These calculated values have been blurred a little, so none is exact

crystal  case  functional  binding energy (positive if they attract) (F_O(+1) + Nb_Hf(+1) → F_O–Nb_Hf(+2)) [eV]
monoclinic hafnia  Nb-F pair (Nb_Hf–F_O)  approximate HSE06  -0.25